Estimates for ideal, clean interfaces

Q: What does surrogate r²SCAN+rVV10 give for ZrPtGe(001) on top of CaAg(010)?
A: The W$_{sep}$ is 2.07 J m-2.

Q: What does surrogate r²SCAN+rVV10 give for Ta$_{2}$N(0001) on top of SrGeTeO$_{6}$(11-20) (remark: this method failed a lab check: work of separation)?
A: The W$_{sep}$ is 5.19 J m-2.

Task: estimate the surrogate r²SCAN+rVV10 result for Pbcn Mo2C(101) on P-421m BaS3(100) (remark: this method failed a lab check: work of separation).
Answer: W$_{sep}$ 2.49 J m-2

Task: estimate the surrogate r²SCAN+rVV10 result for ScSi(001) on top of MgBr$_{2}$(0001) (remark: this method failed a lab check: work of separation).
Answer: W$_{sep}$ 0.31 J m-2

Task: estimate the surrogate r²SCAN+rVV10 result for Pm-3m RuAl(110) on R-3m RbHoO2(10-14) (remark: this method failed a lab check: work of separation).
Answer: W$_{sep}$ 1.01 J m-2

Q: What does surrogate r²SCAN+rVV10 give for LiBr(110) on top of AlO$_{2}$H(100)?
A: The W$_{sep}$ is 0.24 J m-2.

Q: What does surrogate r²SCAN+rVV10 give for HfTe$_{2}$(0001) on top of ZrTe$_{2}$(0001)?
A: The W$_{sep}$ is 0.34 J m-2.

Task: estimate the surrogate r²SCAN+rVV10 result for P6/mmm NbB2(11-20) on I4/m Ti4O5(100).
Answer: W$_{sep}$ 3.27 J m-2

Task: estimate the surrogate r²SCAN+rVV10 result for Pna21 CdP2(100) on Fm-3m KBr(100).
Answer: W$_{sep}$ 0.31 J m-2

Task: estimate the surrogate r²SCAN+rVV10 result for Hf$_{2}$S(10-12) on top of TaP(001).
Answer: W$_{sep}$ 4.72 J m-2

Task: estimate the surrogate r²SCAN+rVV10 result for Au(111) in contact with rock salt-type MgO(110) (remark: this method failed a lab check: a work of adhesion's change between two substrates).
Answer: W$_{sep}$ 1.3 J m-2

Task: estimate the surrogate r²SCAN+rVV10 result for ZrW$_{2}$(110) on top of Ni$_{3}$B(011).
Answer: W$_{sep}$ 6.35 J m-2

Task: estimate the surrogate r²SCAN+rVV10 result for Y$_{2}$C$_{3}$(110) on top of TiSi$_{2}$(001) [Fddd].
Answer: W$_{sep}$ 2.24 J m-2

Q: What does surrogate r²SCAN+rVV10 give for Zr$_{3}$Al$_{3}$C$_{5}$(0001) on top of K$_{3}$P(10-10) (remark: this method failed a lab check: work of separation)?
A: The W$_{sep}$ is 0.53 J m-2.

Task: estimate the surrogate r²SCAN+rVV10 result for Ti$_{5}$Te$_{4}$(100) on top of TiAl(110).
Answer: W$_{sep}$ 1 J m-2

Task: estimate the surrogate r²SCAN+rVV10 result for fcc Co(111) on top of MnO(100) (remark: this method failed a lab check: work of separation).
Answer: W$_{sep}$ 1.45 J m-2